Machine-learning estimates, not calculations

Task: estimate the surrogate r2SCAN+rVV10 result for rhombohedral cadmium cyanamide (011̄2) with a tetragonal TiGa₃(001) overlayer (remark: this method failed a lab check: work of separation).
Answer: separation work 1.4 J m⁻²

Task: estimate the surrogate r2SCAN+rVV10 result for P6/mmm VB2(10-11) on Pnma Ni2Si(101).
Answer: separation work 3.6 J m⁻²

Q: What does surrogate r2SCAN+rVV10 give for Fd-3m ScNi2(100) on R-3m RbTmO2(0001) (remark: this method failed a lab check: work of separation)?
A: The separation work is 0.4 J m⁻².

Task: estimate the surrogate r2SCAN+rVV10 result for cubic barium selenide (100) with a hexagonal niobium diboride (101̄1) overlayer (remark: this method failed a lab check: work of separation).
Answer: separation work 0.8 J m⁻²